Every entry in this file is a machine-learned estimate of what the listed functional would return, not a calculated or measured result. Some random noise has been added.

If you need the Eb (> 0 is attractive) for neutral pair from neutral constituents for a Br atom occupying a Si lattice site next to Mn in an interstitial position in zinc blende Si0.5Ge0.5 (ordered alloy), ML-HSE06 gives 1.68 eV.
Going by ML-HSE06, the interstitial-to-cluster binding energy for one Au atom in an interstitial position bound to a vacancy whose nearest neighbours include three Ga in diamond-cubic Ge (Fd-3m) (remark: all defects neutral) should be 4.9 eV.
At the ML-HSE06 level, the binding energy (positive if they attract) (between neutral defects) for Br at a substitutional site adjacent to Cu at a substitutional site (Br(Ge)–Cu(Ge)) in diamond-cubic germanium (Fd-3m) is 1.8 eV.
For As on the Ge site next to Li on the Si site in zincblende SiGe (long-range-ordered alloy), the binding energy (positive if they attract) (between neutral defects) expected from ML-HSE06 is 2.1 eV.
With the ML-r2SCAN functional, the impurity-modified work of separation for the Fe(110)/RuSi(110) (caesium chloride structure) interface after the addition of 4.2e14 atoms/cm² of Cr (remark: not checked against measurements) works out to 4.22 J m-2.
